Surrogate-model predictions

Interstitial F beside C substituting for Hf in HfO2 [Pca21] was studied in estimated HSE06, where its binding energy at E_F = the conduction band's bottom equals 0.09 eV.

The first-neighbour pair formed by Na on the Hf sublattice and the V_Zr defect in HfZrO4 [Pc] (an ordered alloy) was studied in surrogate HSE06, where its binding energy when E_F lies at the host's own trapped hole's level equals 1.08 eV.

Within ML-predicted HSE06, an extra, interstitial N atom beside Li at a La site in hexagonal La2O3 is found to have a defect-pair binding energy for Li_La(-2) + N_i(-1) → Li_La–N_i(-3) of 0.08 eV.

The F_i defect next to the S_N substitutional defect in wurtzite GaN [P63mc] was studied in ML-estimated HSE06, where its binding energy for S_N(+1) + F_i(-1) → S_N–F_i(0) equals 0.67 eV.

Within ML-estimated HSE06, a manganese interstitial beside a silver atom occupying a silicon site in 4H-SiC is found to have a charge-conserving binding energy for Ag_Si(-1) + Mn_i(+1) → Ag_Si–Mn_i(0) of 2.82 eV.

Sb on the Ge site beside Hf in place of one Ge atom in germanium was studied in ML-estimated HSE06, where its binding energy (positive if they attract) (Fermi level at mid-gap) equals 0.13 eV.

A complex of a C_O substitution and iron on the magnesium site in rock-salt MgO was studied in estimated HSE06, where its reaction energy gain for C_O(-1) + Fe_Mg(0) → C_O–Fe_Mg(-1) equals 1.62 eV.

Interstitial H as a nearest neighbour of interstitial Be in monoclinic ZrO2 was studied in estimated HSE06, where its binding energy (positive if they attract) (Be_i(+2) + H_i(-1) → Be_i–H_i(+1)) equals 1.29 eV.

The 1NN complex of Zr occupying one Ti site with Te substituting for O in tetragonal SrTiO3 [I4/mcm] was studied in ML-estimated HSE06, where its charge-neutral pair binding energy equals -0.16 eV.

Within estimated HSE06, Ga substituting for O with one Ga atom in place of a host O atom as its nearest neighbour in cubic Sc2O3 [Ia-3] is found to have a defect-pair binding energy for Ga_O(-2) + Ga_O(-2) → Ga_O–Ga_O(-4) of 0.16 eV.

The nearest-neighbour pair of Ga on the Si sublattice and the Cl interstitial in diamond cubic Si was studied in ML-estimated HSE06, where its complex binding energy, Ga_Si(-1) + Cl_i(+1) → Ga_Si–Cl_i(0) equals 0.76 eV.

Within ML-estimated HSE06, Be on C's site next to interstitial Na in cubic diamond (C) is found to have a binding energy at E_F = mid-gap of 3.11 eV.

Within ML-predicted HSE06, a single Be interstitial as a nearest neighbour of the C-on-As substitution in zinc-blende GaAs [F-43m] is found to have a binding energy in the neutral charge state of 1.82 eV.

Ca replacing a Sn atom next to Mo replacing a Sn atom in rutile SnO2 was studied in ML-predicted HSE06, where its binding energy associated with Ca_Sn(-2) + Mo_Sn(+2) → Ca_Sn–Mo_Sn(0) equals 2.2 eV.

The Ge_Zn-H_i pair in zinc-blende ZnS [F-43m] was studied in ML-HSE06, where its binding energy with pair and constituents neutral equals 1.04 eV.

Within ML-estimated HSE06, substitutional Li on the Al sublattice paired with a Li atom occupying an Al site in α-Al2O3 is found to have an association energy for Li_Al(0) + Li_Al(0) → Li_Al–Li_Al(0) of 1.42 eV.

Within ML-predicted HSE06, Nb on In's site next to interstitial Cu in c-In2O3 is found to have a Fermi-level-dependent binding energy at the conduction band's bottom of -0.17 eV.

A vacancy on the zinc site paired with a copper interstitial in zinc-blende ZnTe was studied in ML-predicted HSE06, where its binding energy of the complex formed via v_Zn(-1) + Cu_i(+1) → v_Zn–Cu_i(0) equals 0.82 eV.

Within ML-predicted HSE06, As on In's site next to Sr on In's site in zinc-blende InP is found to have a Fermi-level-dependent binding energy at the conduction band's bottom of 0.37 eV.

Within estimated HSE06, the nearest-neighbour pair of the Zr-on-B substitution and a single Li atom replacing B in cubic BN is found to have a binding energy, neutral complex from neutral partners of 5.24 eV.

Interstitial Cu beside a Ca vacancy in CaF2 [Fm-3m] was studied in ML-estimated HSE06, where its charge-conserving binding energy for v_Ca(-1) + Cu_i(+2) → v_Ca–Cu_i(+1) equals 3.16 eV.

Within ML-HSE06, Al at a site normally held by Si adjacent to F at an interstitial site in SiGe, ordered as zinc blende (the real alloy is random) is found to have a pair binding energy (Al_Si(-1) + F_i(+1) → Al_Si–F_i(0)) of 0.61 eV.

Within surrogate HSE06, a complex of a Be atom occupying an Al site and Sn at an Al site in wurtzite AlN is found to have a binding energy (positive if they attract) (Be_Al(-1) + Sn_Al(+1) → Be_Al–Sn_Al(0)) of 0.7 eV.

Interstitial Cl immediately neighbouring the Na interstitial in bulk 2H-MoS2 was studied in surrogate HSE06, where its binding energy (positive if they attract) (Cl_i(+1) + Na_i(+1) → Cl_i–Na_i(+2)) equals -0.13 eV.

Within ML-HSE06, a Cd atom occupying a Ga site paired with a N interstitial in zinc-blende GaP is found to have a binding energy of the pair in charge state -2 of -0.4 eV.

Boron at a germanium site next to chlorine at an oxygen site in alpha-quartz GeO2 [P3121] was studied in estimated HSE06, where its pair binding energy for a Fermi level at the conduction band's bottom equals 1.68 eV.

The F-on-Se substitution and substitutional Cu on the Zn site on neighbouring sites in zinc-blende ZnSe [F-43m] was studied in estimated HSE06, where its binding energy (positive if they attract) (Fermi level at the conduction band's bottom) equals 0.55 eV.

The Cd_Si-F_i pair in α-quartz SiO2 was studied in ML-estimated HSE06, where its binding energy with the Fermi level at mid-gap equals -0.82 eV.

Within ML-estimated HSE06, the 1NN complex of one Si atom in place of a host Zn atom with the Ge-on-Zn substitution in wurtzite ZnO is found to have an equilibrium binding energy at the valence band's top of -1.81 eV.

Al on Cu's site next to Fe on Cu's site in cuprite Cu2O was studied in ML-predicted HSE06, where its association energy for Al_Cu(+1) + Fe_Cu(0) → Al_Cu–Fe_Cu(+1) equals 0.32 eV.

Within ML-estimated HSE06, a nearest-neighbor pair of a C_N substitution and substitutional arsenic on the silicon sublattice in β-Si3N4 is found to have a binding energy (positive if they attract) (Fermi level at the conduction band's bottom) of -1.26 eV.